Surrogate-model predictions

* Fm-3m Au(110) on Ima2 Sr2In2O5(100): surrogate r²SCAN+rVV10 (remark: this method failed a lab check: work of separation) work of separation (WoS) 1.76 J/m2
* CsCl-type PrMg (110) with a cubic LaTe (100) overlayer: surrogate r²SCAN+rVV10 work of separation (WoS) 1.02 J/m2
* Be (0001)/V-terminated A15-type V3Si (001) interface: surrogate r²SCAN+rVV10 (remark: this method has passed no lab check, and failed one on pairs that react) interfacial cleavage energy 3.16 J/m2
* cubic YZn (110) with an α-Co2Si (100) overlayer: surrogate r²SCAN+rVV10 work of separation (WoS) 4.19 J/m2
* Pnma Cr3C2(001) on I4/mcm Cr5B3(101): surrogate r²SCAN+rVV10 work of separation (WoS) 5.68 J/m2
* rhombohedral LiPb (10-11) with a B35 CoSn (20-21) overlayer: surrogate r²SCAN+rVV10 work of separation (WoS) 1.41 J/m2
* hexagonal Mg (0001) with a cubic HfRu (100) overlayer: surrogate r²SCAN+rVV10 work of separation (WoS) 3.43 J/m2
* La(111) on Si2N2O(110) (sinoite structure): surrogate r²SCAN+rVV10 (remark: this method failed its lab check) interfacial cleavage energy 2.6 J/m2